ML-HSE06 + SOC gives SiGe (Ge content 75%)/SiGe (Ge content 84.375%), coherently strained to (110)-oriented Si₀.₅₉₃₇₅Ge₀.₄₀₆₂₅ (remark: this method failed a lab check) a CBM of Si₀.₁₅₆₂₅Ge₀.₈₄₃₇₅ relative to Si₀.₂₅Ge₀.₇₅ of 0.01 eV.
ML-HSE06 + SOC predicts that InAlP (In content 75%)/SiGe (Ge content 96.875%), coherently strained to (001)-oriented GaAs (remark: this method failed a lab check) has a CBM of Si₀.₀₃₁₂₅Ge₀.₉₆₈₇₅ relative to In₀.₇₅Al₀.₂₅P of -0.22 eV.
ML-HSE06 + SOC predicts that In₀.₅Al₀.₂₅Ga₀.₂₅As/InAsP (P content 50%), coherently strained to (001)-oriented GaAs (remark: this method failed a lab check) has a CBM of InAs₀.₅P₀.₅ relative to In₀.₅Al₀.₂₅Ga₀.₂₅As of -0.24 eV.
ML-HSE06 + SOC predicts that ZnSeTe (Te content 31.25%)/Zn₀.₃₁₂₅Cd₀.₆₈₇₅S₀.₇₅Se₀.₂₅, coherently strained to (001)-oriented GaAs₀.₇₅P₀.₂₅ (remark: this method failed a lab check) has a CBM of Zn₀.₃₁₂₅Cd₀.₆₈₇₅S₀.₇₅Se₀.₂₅ relative to ZnSe₀.₆₈₇₅Te₀.₃₁₂₅ of -0.73 eV.
ML-HSE06 + SOC gives InAs0.5625P0.4375/GaP0.625Sb0.375 on GaAs(110) (remark: this method failed a lab check) a CBM of GaP₀.₆₂₅Sb₀.₃₇₅ relative to InAs₀.₅₆₂₅P₀.₄₃₇₅ of 0.66 eV.
ML-HSE06 + SOC gives In0.1875Ga0.8125Sb/In0.5625Al0.4375Sb on In0.875Al0.125As(001) (remark: this method failed a lab check) a CBM of In₀.₅₆₂₅Al₀.₄₃₇₅Sb relative to In₀.₁₈₇₅Ga₀.₈₁₂₅Sb of 0.28 eV.
ML-HSE06 + SOC gives In0.375Ga0.625As/MgSe on InAs(110) (remark: this method failed a lab check) a CBM of MgSe relative to In₀.₃₇₅Ga₀.₆₂₅As of 1.28 eV.
ML-HSE06 + SOC predicts that SiGe (Ge content 43.75%)/Si₀.₇₁₈₇₅Ge₀.₂₁₈₇₅Sn₀.₀₆₂₅, coherently strained to (110)-oriented Ge (remark: this method failed a lab check) has a CBM of Si₀.₇₁₈₇₅Ge₀.₂₁₈₇₅Sn₀.₀₆₂₅ relative to Si₀.₅₆₂₅Ge₀.₄₃₇₅ of -0.06 eV.
ML-HSE06 + SOC predicts that GaAsSb (Sb content 12.5%)/InGaAs (In content 50%), coherently strained to (001)-oriented InP (remark: this method failed a lab check) has a CBM of In₀.₅Ga₀.₅As relative to GaAs₀.₈₇₅Sb₀.₁₂₅ of -0.17 eV.
ML-HSE06 + SOC predicts that InGaAs (In content 81.25%)/In₀.₅₆₂₅Al₀.₂₅Ga₀.₁₈₇₅As, coherently strained to (001)-oriented In₀.₅Al₀.₅As (remark: this method failed a lab check) has a CBM of In₀.₅₆₂₅Al₀.₂₅Ga₀.₁₈₇₅As relative to In₀.₈₁₂₅Ga₀.₁₈₇₅As of 0.36 eV.
ML-HSE06 + SOC predicts that HgCdSe (Hg content 56.25%)/In₀.₁₈₇₅Al₀.₃₁₂₅Ga₀.₅P, coherently strained to (001)-oriented InP (remark: this method failed a lab check) has a CBM of In₀.₁₈₇₅Al₀.₃₁₂₅Ga₀.₅P relative to Hg₀.₅₆₂₅Cd₀.₄₃₇₅Se of 1.10 eV.
ML-HSE06 + SOC gives In₀.₁₈₇₅Al₀.₀₆₂₅Ga₀.₇₅As/AlP, coherently strained to (001)-oriented GaP (remark: this method failed a lab check) a CBM of AlP relative to In₀.₁₈₇₅Al₀.₀₆₂₅Ga₀.₇₅As of -0.36 eV.
ML-HSE06 + SOC gives Al₀.₆₈₇₅Ga₀.₃₁₂₅As₀.₃₁₂₅Sb₀.₆₈₇₅/InGaSb (In content 6.25%), coherently strained to (001)-oriented In₀.₈₇₅Ga₀.₁₂₅As (remark: this method failed a lab check) a CBM of In₀.₀₆₂₅Ga₀.₉₃₇₅Sb relative to Al₀.₆₈₇₅Ga₀.₃₁₂₅As₀.₃₁₂₅Sb₀.₆₈₇₅ of -0.31 eV.
ML-HSE06 + SOC predicts that Zn₀.₄₃₇₅Cd₀.₁₂₅Mg₀.₄₃₇₅S₀.₆₈₇₅Te₀.₃₁₂₅/HgCdS (Hg content 18.75%), coherently strained to (001)-oriented InP (remark: this method failed a lab check) has a CBM of Hg₀.₁₈₇₅Cd₀.₈₁₂₅S relative to Zn₀.₄₃₇₅Cd₀.₁₂₅Mg₀.₄₃₇₅S₀.₆₈₇₅Te₀.₃₁₂₅ of -1.14 eV.
ML-HSE06 + SOC predicts that In0.8125Ga0.1875As0.625Sb0.375/Al0.1875Ga0.8125Sb on InP(001) (remark: this method failed a lab check) has a CBM of Al₀.₁₈₇₅Ga₀.₈₁₂₅Sb relative to In₀.₈₁₂₅Ga₀.₁₈₇₅As₀.₆₂₅Sb₀.₃₇₅ of 0.85 eV.
ML-HSE06 + SOC predicts that In0.125Ga0.875As0.25Sb0.75/In0.5625Ga0.4375As0.75Sb0.25 on GaSb(001) (remark: this method failed a lab check) has a CBM of In₀.₅₆₂₅Ga₀.₄₃₇₅As₀.₇₅Sb₀.₂₅ relative to In₀.₁₂₅Ga₀.₈₇₅As₀.₂₅Sb₀.₇₅ of -0.39 eV.